formula; space group; theory; estimated band gap [eV]
LiSn(PO4)(OF); P-1; ML-DFT (r2SCAN); 2.2